Predictions of a model fitted to DFT for possibly hypothetical materials (not calculations):

Task: estimate the ML-r2SCAN+U and HSE06 result for orthorhombic TbMo2SbO9 (space group Cmm2, No. 35).
Answer: static dielectric constant ε0 10.5

Task: estimate the ML-r2SCAN+U result for monoclinic Na5Ag3Ti4O12 (space group C2/m, No. 12).
Answer: static dielectric constant ε0 22.3

Task: estimate the ML-r2SCAN and r2SCAN+rVV10 result for orthorhombic Cu2TiS3 (space group Cmc2_1, No. 36).
Answer: static dielectric constant ε0 17.1

Q: What does ML-DFT (r2SCAN) give for monoclinic Sc4Al2O9 (space group P2_1/c, No. 14)?
A: The static dielectric constant ε0 is 14.6.